{"compound": "KCuHgSiS4", "space_group": "I-4", "system": "potassium vacancy", "method": "ML-DD-RSH-CAM", "remark": "further charges may be stable", "transition level above valence band (0/-1) [eV]": 0.47}